Approximate values from a learned model for real and hypothetical materials (not first-principles results)

Compound; Symmetry; Theory; Result
monoclinic Ti2TeO6; #5; ML-r2SCAN+rVV10; enthalpy of formation -2.6 eV atom⁻¹
monoclinic Sb3P2O7; #14; ML-PBEsol+U; ε(0) 10